| compound | theory | remark | density ρ [g/cm^3] |
|---|---|---|---|
| amorphous Si–Sb–Te–S (19 at.% Si, 39 at.% Sb, 37 at.% Te and 5 at.% S) | ML-r2SCAN+rVV10 | a learned potential made the glass | 5.1 |
| amorphous Ga–Ge–S (51 at.% Ga, 29 at.% Ge and 20 at.% S) | ML-r2SCAN+rVV10 | a learned potential made the glass | 4.8 |
| amorphous Ga–Ge–As–Se (16 at.% Ga, 8 at.% Ge, 20 at.% As and 56 at.% Se) | ML-r2SCAN+rVV10 | a learned potential made the glass | 4.5 |
| amorphous silicon boron phosphorus oxide (B/(Si+B+P) = 0.3, P/(Si+B+P) = 0.04) | ML-r2SCAN+rVV10 | a learned potential made the glass | 2.1 |
| amorphous zinc indium aluminum oxide (In/(Zn+In+Al) = 0.28, Al/(Zn+In+Al) = 0.27) | ML-r2SCAN+rVV10 | a learned potential made the glass | 5.3 |
| amorphous Al87B13 oxide | ML-r2SCAN+rVV10 | a learned potential made the glass | 3.0 |
| amorphous ITZO (Sn:Zn:In = 68:16:16) | ML-r2SCAN+rVV10 | a learned potential made the glass | 6.5 |
| amorphous Ga46In22Ni18Zn14 oxide | ML-r2SCAN+rVV10 | a learned potential made the glass | 5.7 |
| amorphous aluminum gallium phosphorus oxide (Ga/(Al+Ga+P) = 0.39, P/(Al+Ga+P) = 0.04) | ML-r2SCAN+rVV10 | a learned potential made the glass | 3.9 |
| amorphous calcium scandium oxide (Sc/(Ca+Sc) = 0.44) | ML-r2SCAN+rVV10 | a learned potential made the glass | 3.3 |
| amorphous IGTO (Ga:In:Sn = 42:42:16) | ML-r2SCAN+rVV10 | a learned potential made the glass | 6.2 |
| amorphous Al–Cu (77 at.% Al and 23 at.% Cu) | ML-r2SCAN | a learned potential made the glass | 4.1 |
| amorphous phosphorus zirconium oxide (Zr/(P+Zr) = 0.36) | ML-r2SCAN+rVV10 | a learned potential made the glass | 3.4 |
| amorphous germanium tungsten oxide (W/(Ge+W) = 0.15) | ML-r2SCAN+rVV10 | a learned potential made the glass | 4.0 |
| amorphous SiYON (29.5 at.% Si, 6.5 at.% Y, 54.4 at.% O and 9.6 at.% N) | ML-r2SCAN+rVV10 | a learned potential made the glass | 3.0 |
| amorphous Fe–Mo–P (64 at.% Fe, 16 at.% Mo and 20 at.% P) | ML-r2SCAN | a learned potential made the glass | 7.6 |
| amorphous In–Ge–Te (27 at.% In, 20 at.% Ge and 53 at.% Te) | ML-r2SCAN+rVV10 | a learned potential made the glass | 5.7 |
| amorphous Ge27Se57Te16 | ML-r2SCAN+rVV10 | a learned potential made the glass | 4.4 |
| amorphous P–Se (22 at.% P and 78 at.% Se) | ML-r2SCAN+rVV10 | a learned potential made the glass | 3.9 |
| amorphous AlSrLuHfON (18 at.% Al, 10.1 at.% Sr, 8.3 at.% Lu, 7.4 at.% Hf, 39.9 at.% O and 16.3 at.% N) | ML-r2SCAN+rVV10 | a learned potential made the glass | 5.9 |
| amorphous lanthanum hafnium gallium tantalum oxide (Hf/(La+Hf+Ga+Ta) = 0.15, Ga/(La+Hf+Ga+Ta) = 0.15, Ta/(La+Hf+Ga+Ta) = 0.04) | ML-r2SCAN+rVV10 | a learned potential made the glass | 6.7 |
| amorphous aluminum lanthanum zirconium oxide (La/(Al+La+Zr) = 0.29, Zr/(Al+La+Zr) = 0.2) | ML-r2SCAN+rVV10 | a learned potential made the glass | 4.7 |
| amorphous Ni–As–Sb–Se (9 at.% Ni, 8 at.% As, 15 at.% Sb and 68 at.% Se) | ML-r2SCAN+rVV10 | a learned potential made the glass | 4.8 |
| amorphous W–Fe–Hf–B (43 at.% W, 21 at.% Fe, 8 at.% Hf and 28 at.% B) | ML-r2SCAN | a learned potential made the glass | 14.2 |
| amorphous silicon tin magnesium oxide (Sn/(Si+Sn+Mg) = 0.25, Mg/(Si+Sn+Mg) = 0.06) | ML-r2SCAN+rVV10 | a learned potential made the glass | 3.3 |
| amorphous tin indium gallium tungsten oxide (In/(Sn+In+Ga+W) = 0.36, Ga/(Sn+In+Ga+W) = 0.16, W/(Sn+In+Ga+W) = 0.08) | ML-r2SCAN+rVV10 | a learned potential made the glass | 6.6 |
| amorphous GaON (42.2 at.% Ga, 46.8 at.% O and 11 at.% N) | ML-r2SCAN+rVV10 | a learned potential made the glass | 5.3 |
| amorphous La72Co28 oxide | ML-r2SCAN+rVV10 | a learned potential made the glass | 6.1 |
| amorphous Si86Li14 oxide | ML-r2SCAN+rVV10 | a learned potential made the glass | 2.3 |
| amorphous Ti-Si-O (cation ratio Ti:Si = 92:8) | ML-r2SCAN+rVV10 | a learned potential made the glass | 3.8 |
| amorphous silicon titanium zinc aluminum oxide (Ti/(Si+Ti+Zn+Al) = 0.26, Zn/(Si+Ti+Zn+Al) = 0.26, Al/(Si+Ti+Zn+Al) = 0.09) | ML-r2SCAN+rVV10 | a learned potential made the glass | 3.4 |
| amorphous MoB (atomic ratio Mo:B = 75:25) | ML-r2SCAN | a learned potential made the glass | 9.1 |